# Neural-network predictions for known or invented materials

Task: estimate the ML-PBEsol result for Mn3Sb8Si5 (space group Pm-3m).
Answer: electrical resistivity at 300 K 55 micro-ohm cm

Q: What does ML-r2SCAN give for Rb8LiNi6Te3 (space group Imm2)?
A: The electrical resistivity at 300 K is 81 micro-ohm cm.

Task: estimate the ML-PBEsol result for LaSi2 (space group P-4m2).
Answer: electrical resistivity at 300 K 22.1 micro-ohm cm

Q: What does ML-PBEsol give for NaSc2Co3Ni15H12 (space group P321)?
A: The electrical resistivity at 300 K is 25.5 micro-ohm cm.

Task: estimate the ML-PBEsol with spin–orbit coupling result for Sc5Hf2N7 (space group C2/m).
Answer: electrical resistivity at 300 K 11.0 micro-ohm cm

Task: estimate the ML-r2SCAN result for Nb4N3 (space group I4/mmm).
Answer: electrical resistivity at 300 K 36.6 micro-ohm cm

Task: estimate the ML-PBEsol result for CaLuSi2 (space group P21/m).
Answer: electrical resistivity at 300 K 30.3 micro-ohm cm

Task: estimate the ML-r2SCAN result for Nb5Tc5Mo2 (space group Pbcm).
Answer: electrical resistivity at 300 K 13.3 micro-ohm cm

Q: What does ML-PBEsol with spin–orbit coupling give for Mg4Pd3Sn8 (space group P-4m2)?
A: The electrical resistivity at 300 K is 27.3 micro-ohm cm.

Q: What does ML-PBEsol with spin–orbit coupling give for Y2TiN2 (space group Cmm2)?
A: The electrical resistivity at 300 K is 42.0 micro-ohm cm.

Task: estimate the ML-r2SCAN result for VOsBe2 (space group I4/mmm).
Answer: electrical resistivity at 300 K 19.3 micro-ohm cm

Task: estimate the ML-PBEsol result for MgNb4C5 (space group I4/m).
Answer: electrical resistivity at 300 K 32.8 micro-ohm cm